Machine-learning estimates, not calculations

surrogate HSE06 predicts that a N atom at an interstitial site beside B in place of one C atom in 4H-SiC (P63mc) has a binding energy (positive if they attract) (B_C(0) + N_i(+1) → B_C–N_i(+1)) of 2.57 eV.

estimated HSE06 predicts that C occupying one O site with interstitial Fe as its nearest neighbour in monoclinic ZrO2 (P21/c) has a binding energy (positive if they attract) (C_O(+6) + Fe_i(+1) → C_O–Fe_i(+7)) of -0.71 eV.